Estimated by a model fitted to DFT

{"compound": "3C-SiC", "space_group": "F-43m", "system": "first-neighbour pair formed by Al at a site normally held by Si and the Ge_Si substitutional defect", "method": "ML-estimated HSE06", "binding energy (positive if they attract) (Al_Si(0) + Ge_Si(0) → Al_Si–Ge_Si(0)) [eV]": -0.05}